Approximate values from a learned model for known or invented materials:

[ML-r2SCAN meta-GGA] YMn2NbO6 (yttrium manganese niobium oxide) (R3, #146): estimated band gap = 2.16 eV
[ML-r2SCAN meta-GGA] NbSn3SiP3S12 (P1, #1): estimated band gap = 1.14 eV